TlAl3S4 (space group Pnma) by ML-r2SCAN+rVV10 => bulk modulus B0 31 GPa
PbTi0.25Ge0.75O3/SrZr0.25Ti0.75O3 heterojunction, strained to NaSbO3 (001) by an ML model of a dielectric-dependent hybrid with spin–orbit coupling (remark: this method failed a lab check) => conduction-band edge of SrZr0.25Ti0.75O3 above that of PbTi0.25Ge0.75O3 0.0 eV
monoclinic BaSrSiO4 (space group P21/m, No. 11) by ML-r2SCAN+rVV10 => E_f -3.3 eV per atom
orthorhombic Y4Sn7 (space group C2221, No. 20) by ML-DFT (r2SCAN) => plasma frequency ωp 2.8 eV